Machine-learned estimates follow: all values approximate what the named method would give, and none is a calculation or measurement. Some random noise has been added.

The estimated HSE06 number for the total binding energy (fully separated minus clustered, neutral charge states throughout) of a vacancy with one Mg and three N on neighbouring lattice sites in Si is about 9.1 eV.
If you need the relaxed separation work (lower of the values for leaving the impurity on the film or on the substrate) for TiN(001) on La-terminated La<sub>2</sub>SiO<sub>5</sub>(010) with an amount of C equivalent to 1/3 ML trapped beneath the film (remark: this method failed a lab check: a work of adhesion's change between two substrates), estimated r²SCAN+rVV10 gives 0.8 J m⁻².
The estimated HSE06 result for the total binding energy (fully separated minus clustered, neutral charge states throughout) of the vacancy-dopant cluster CInV in diamond-cubic germanium (Fd-3m, no. 227) is 1.8 eV.
Estimated binding energy of the complex (neutral pair from neutral constituents, positive = bound) for Y_Si-F_Si in Si-I (estimated HSE06): about 3.7 eV.
For the E$_{bind}$ (neutral pair from neutral constituents, > 0 is attractive) of the Hf$_{\mathrm{i}}$-S$_{\mathrm{O}}$ associate in monoclinic O$_{2}$Zr (P2$_{1}$/c, monoclinic), estimated HSE06 yields 0.1 eV.
Modelling substitutional C on the Ge site at the junction of GdSi (FeB type) and Ge(110) (remark: an idealized interface) with estimated r2SCAN, one finds that the minimum segregation energy (interface minus semiconductor interior, at the most favourable site) is about -1.49 eV.
According to estimated HSE06, the binding energy E_b (positive = bound) for neutral defects for an oxygen vacancy paired with platinum at the silicon position in sinoite (Si2N2O) equals about 4.57 eV.
Question: For Ir(111) on ZnO(10-10) with 5.0 N atoms per square nanometre trapped beneath the film (remark: not checked against measurements), what is the relaxed interfacial work of separation in estimated r2SCAN? Answer: 0.7 J m⁻².
